# Machine-learning estimates for possibly hypothetical materials

| Formula | Symmetry | System | Method | Remark | Result |
|---|---|---|---|---|---|
| IrMoS4 | Amm2 | interstitial Mo, in the growth that favours it most | ML-r²SCAN+rVV10 with HSE06 band edges | further charges may be stable | formation energy with Fermi level in mid gap 3.6 eV |
| monoclinic Ga₄TiO₈ | C2/m, #12 | - | ML-DFT (r2SCAN) | without LO-TO splitting | top optical phonon 800 cm-1 |
| W–Sb–Te–S glass (40 at.% W, 11 at.% Sb, 39 at.% Te and 10 at.% S) | - | - | ML-r²SCAN+rVV10 | a learned potential made the glass | density 9.1 g/cm³ |
| trigonal Pt₈Pb | P-31m, #162 | (0001) surface | ML-DFT (r2SCAN) | - | work function 4.6 eV |
| monoclinic LaGd₇I₇BrO₈ | P2₁/c, #14 | - | ML-r²SCAN+rVV10 | without LO-TO splitting | top optical phonon 595 cm-1 |
| hexagonal SnNb₃O₆ | P6₃/mcm, #193 | (10-11) surface | ML-RPBE | - | adsorption energy of N by RPBE -0.3 eV |
| Au(111) on top of ScPO₄(100) (zircon structure) | - | - | ML-r²SCAN+rVV10 with HSE06 band edges | - | electron barrier 2.6 eV |
| tetragonal Be₂TeSe | P-4m2, #115 | (101) surface | ML-DFT (r2SCAN) | - | surface energy 0.6 J/m2 |